Every entry in this file is a machine-learned estimate of what the listed functional would return, not a calculated or measured result. Some random noise has been added.

The surrogate HSE06 data give the stepwise interstitial binding energy for a single Ta interstitial bound to a single InV defect in silicon (remark: all defects neutral) as 2.26 eV.
For the vacancy-centred Zn3BeV cluster in Si, the overall cluster binding energy (all species neutral, positive when more stable than the fully separated parts) expected from surrogate HSE06 is 6.7 eV.
The value we adopt for the surrogate HSE06 stepwise interstitial binding energy of a single Sn3V defect in Si (Fd-3m) after capturing the Fe interstitial (remark: all defects neutral) is 2.2 eV.
Modelling a pair of adjacent defects in Si (Fd-3m) comprising the Na-on-Si substitution and Br occupying one Si site with surrogate HSE06, one finds that the defect-pair binding energy (all species neutral, positive for attraction) is 3.51 eV.
The capture energy (drop in energy on adding one neutral interstitial to the neutral cluster) obtained with surrogate HSE06 for an extra Na atom between lattice sites held at a vacancy with one As on neighbouring lattice sites in silicon is 2.44 eV.
In surrogate HSE06, the total cluster binding energy associated with the dopant-decorated vacancy SnSV in Ge (Fd-3m) (remark: all defects neutral) is about 2.8 eV.
The pair binding energy that surrogate HSE06 assigns to interstitial Au and a single Cu interstitial on neighbouring sites in SiGe (remark: all defects neutral) is about 1.4 eV.
Using surrogate HSE06, we find that the pair binding energy for Cu substituting for Si and Nb at a site normally held by Si on neighbouring sites in SiGe (F-43m) (remark: all defects neutral) is 1.17 eV.
The table lists the surrogate HSE06 complex binding energy (sum of the two neutral formation energies minus that of the neutral pair) for an extra Cl atom between lattice sites and an interstitial N atom side by side in Ge (Fd-3m) as 1.00 eV.
Turning to the nearest-neighbour pair of an interstitial Al atom and substitutional B on the Si site in SiGe, ordered as zinc blende (the real alloy is random), the surrogate HSE06 defect-pair binding energy (all species neutral, positive for attraction) amounts to 1.8 eV.
In the surrogate HSE06 description of interstitial Au and the O_Si substitutional defect side by side in Si, the binding energy (energy released when two neutral defects form a neutral pair) is 2.7 eV.
The surrogate HSE06 prediction for the pair binding energy of a defect pair in Ge (Fd-3m) with a single Ta atom replacing Ge next to one Co atom in an interstitial position (remark: all defects neutral) is about 1.8 eV.
The surrogate HSE06 value of the binding energy (cost of moving the two defects far apart, all species neutral) for the C-on-Ge substitution and substitutional Cd on the Ge site side by side in Ge (Fd-3m) is 0.79 eV.
In this work, the neutral complex binding energy for the Li-on-Ge substitution immediately neighbouring the Zr interstitial in germanium at the surrogate HSE06 level is 2.6 eV.
Evaluating the pair binding energy (energy of the isolated neutral defects minus that of the neutral pair) for Zn at a site normally held by Ge and the Ru interstitial side by side in SiGe, ordered as zinc blende (the real alloy is random) with surrogate HSE06 gives about 1.8 eV.
